A fitted model's guesses for known or invented materials:

stannite-type GaZn$_2$CuS$_4$, carriers: holes by ML-HSE06 with spin-orbit coupling where it matters, averaged at 300 K, over all directions -> mean hole mass in HSE06 1.06 mₑ